amorphous Y75B19Cr6 was studied in ML-r²SCAN (remark: a learned potential made the glass), where its volumetric mass density equals 4.45 g/cm³.